Machine-learning estimates, not calculations

Calculations on the germanium-copper pair (Ge(Hf)–Cuᵢ) in HfO₄Si [I4₁/amd] with surrogate HSE06 yield a pairing energy (isolated defects minus complex) for Ge(Hf)′′ + Cuᵢ• → (Ge(Hf)-Cuᵢ)′ of 2.01 eV.

Calculations on the iron-hydrogen pair (Feᵢ–Hᵢ) in Si with ML-predicted HSE06 yield a pairing energy (isolated defects minus complex) for Feᵢ× + Hᵢ• → (Feᵢ-Hᵢ)• of 0.71 eV.

Calculations on the hafnium-manganese pair (Hf(Al)–Mn(Al)) in aluminum nitride AlN with ML-estimated HSE06 yield a pairing energy (isolated defects minus complex) for Hf(Al)× + Mn(Al)′ → (Hf(Al)-Mn(Al))′ of 0.55 eV.

Calculations on the germanium-iodine pair (Ge(Hf)–I(O)) in ordered Hf₀.₅Zr₀.₅O₂ [Pc] (modeled as an ordered alloy) with ML-HSE06 yield a pairing energy (isolated defects minus complex) for Ge(Hf)• + I(O)••••• + h⁺ → (Ge(Hf)-I(O))••••••• of 1.26 eV.

With surrogate HSE06, we obtain for the barium-nitrogen pair (Ba(Hf)–Nᵢ) in monoclinic HfO₂ a pairing energy (isolated defects minus complex) for Ba(Hf)′′ + Nᵢ•• → (Ba(Hf)-Nᵢ)× of 1.86 eV.

With ML-predicted HSE06, we obtain for the iodine-nitrogen pair (I(O)–N(O)) in α-quartz O₂Si a pairing energy (isolated defects minus complex) for I(O)• + N(O)′ → (I(O)-N(O))× of 1.58 eV.

Calculations on the tantalum-oxygen pair (Ta(Mo)–Oᵢ) in molybdenite (MoS₂) [P6₃/mmc] with ML-estimated HSE06 yield a pairing energy (isolated defects minus complex) for neutral pair from neutral constituents of 0.11 eV.

With ML-estimated HSE06, we obtain for the lithium-manganese pair (Li(Al)–Mn(Al)) in theta-Al₂O₃ a pairing energy (isolated defects minus complex) for neutral pair from neutral constituents of 2.08 eV.

Calculations on the germanium-lithium pair (Ge(Ga)–Liᵢ) in gallium nitride GaN with surrogate HSE06 yield a pairing energy (isolated defects minus complex) for Ge(Ga)• + Liᵢ• → (Ge(Ga)-Liᵢ)•• of -0.48 eV.

With surrogate HSE06, we obtain for the sulfur-carbon pair (S(F)–Cᵢ) in fluorite CaF₂ a pairing energy (isolated defects minus complex) for S(F)• + Cᵢ•••• → (S(F)-Cᵢ)••••• of -0.21 eV.

With surrogate HSE06, we obtain for In on Zr's site next to N on O's site in monoclinic ZrO2 [P21/c] a pairing energy (isolated defects minus complex) for In(Zr)• + N(O)••••• → (In(Zr)-N(O))•••••• of 1.26 eV.

With ML-estimated HSE06, we obtain for the calcium-fluorine pair (Ca(In)–F(O)) in indium gallium zinc oxide InGaZnO₄ [P2/m] (modeled as an ordered alloy) a pairing energy (isolated defects minus complex) for Ca(In)× + F(O)• → (Ca(In)-F(O))• of 0.32 eV.

With ML-estimated HSE06, we obtain for the magnesium-cobalt pair (Mg(Zn)–Coᵢ) in zinc oxide ZnO a pairing energy (isolated defects minus complex) for Mg(Zn)× + Coᵢ•• → (Mg(Zn)-Coᵢ)•• of -0.02 eV.

Calculations on interstitial C next to interstitial Fe in zinc-blende ZnSe [F-43m] with ML-estimated HSE06 yield a pairing energy (isolated defects minus complex) for neutral pair from neutral constituents of 1.06 eV.

With surrogate HSE06, we obtain for the bismuth-chlorine pair (Bi(C)–Cl(C)) in 4H-CSi [P6₃mc] a pairing energy (isolated defects minus complex) for Bi(C)′ + Cl(C)′ → (Bi(C)-Cl(C))′′ of 0.32 eV.

Calculations on the iodine-chromium pair (I(Te)–Crᵢ) in zinc telluride ZnTe with ML-predicted HSE06 yield a pairing energy (isolated defects minus complex) for Fermi energy at the valence band edge of -0.42 eV.

With ML-HSE06, we obtain for the iron-iron pair (Fe(Ti)–Fe(Ti)) in antiferrodistortive O₃SrTi a pairing energy (isolated defects minus complex) for neutral pair from neutral constituents of 0.24 eV.

With estimated HSE06, we obtain for the arsenic-scandium pair (As(N)–Sc(Si)) in sinoite (N₂OSi₂) a pairing energy (isolated defects minus complex) for As(N)× + Sc(Si)′ → (As(N)-Sc(Si))′ of -0.01 eV.

Calculations on O on Ge's site next to interstitial Co in zinc-blende SiGe [F-43m] (an ordered alloy) with ML-HSE06 yield a pairing energy (isolated defects minus complex) for O(Ge)′ + Coᵢ× → (O(Ge)-Coᵢ)′ of 1.81 eV.

With ML-HSE06, we obtain for the fluorine-silicon pair (F(Sb)–Si(Ga)) in gallium antimonide GaSb a pairing energy (isolated defects minus complex) for F(Sb)′′ + Si(Ga)• → (F(Sb)-Si(Ga))′ of 0.96 eV.

Calculations on the boron-vacancy pair (B(La)–V(La)) in A-type La₂O₃ with estimated HSE06 yield a pairing energy (isolated defects minus complex) for B(La)′′ + V(La)′′′ → (B(La)-V(La))′′′′′ of -0.25 eV.

With estimated HSE06, we obtain for the aluminum-lanthanum pair (Al(Sn)–La(Sn)) in tetragonal OSn a pairing energy (isolated defects minus complex) for Fermi energy at mid-gap of 0.45 eV.

With estimated HSE06, we obtain for the sulfur-zirconium pair (S(O)–Zr(Mg)) in magnesium oxide MgO a pairing energy (isolated defects minus complex) for S(O)× + Zr(Mg)•• → (S(O)-Zr(Mg))•• of 0.11 eV.

Calculations on Mo on Ga's site next to interstitial Li in zinc-blende GaAs [F-43m] with ML-predicted HSE06 yield a pairing energy (isolated defects minus complex) for Mo(Ga)′ + Liᵢ• → (Mo(Ga)-Liᵢ)× of 0.57 eV.

Calculations on Sn on In's site next to interstitial Cr in CuAu-I ordered InGaAs2 [P-4m2] (an ordered alloy) with estimated HSE06 yield a pairing energy (isolated defects minus complex) for Sn(In)• + Crᵢ• → (Sn(In)-Crᵢ)•• of -0.29 eV.

With ML-HSE06, we obtain for the strontium-chromium pair (Sr(Cu)–Crᵢ) in cuprite (Cu₂O) a pairing energy (isolated defects minus complex) for neutral pair from neutral constituents of 0.7 eV.

Calculations on interstitial C next to interstitial C in β-Ga2O3 [C2/m] with ML-predicted HSE06 yield a pairing energy (isolated defects minus complex) for neutral pair from neutral constituents of 2.05 eV.

Calculations on the germanium-phosphorus pair (Ge(In)–P(O)) in bixbyite In₂O₃ [Ia3̄] with ML-HSE06 yield a pairing energy (isolated defects minus complex) for Ge(In)• + P(O)••• → (Ge(In)-P(O))•••• of 0.08 eV.

With ML-estimated HSE06, we obtain for F on O's site next to P on Ti's site in anatase TiO2 [I41/amd] a pairing energy (isolated defects minus complex) for F(O)• + P(Ti)′ → (F(O)-P(Ti))× of 0.28 eV.

With ML-HSE06, we obtain for As on C's site next to Se on C's site in C [Fd-3m] a pairing energy (isolated defects minus complex) for As(C)• + Se(C)× → (As(C)-Se(C))• of -0.1 eV.

With ML-HSE06, we obtain for C on P's site next to Te on P's site in zinc-blende GaP [F-43m] a pairing energy (isolated defects minus complex) for C(P)′ + Te(P)• → (C(P)-Te(P))× of 0.46 eV.

Calculations on the strontium-zirconium pair (Sr(Al)–Zr(Al)) in rhombohedral perovskite AlLaO₃ with ML-estimated HSE06 yield a pairing energy (isolated defects minus complex) for Sr(Al)′ + Zr(Al)• → (Sr(Al)-Zr(Al))× of 0.19 eV.